Estimates for ideal, clean interfaces

We ran estimated r2SCAN+rVV10 on Pnma GdScO3(100) on P-6m2 GaSe(0001) and found that its interfacial work of separation is 0.35 J/m².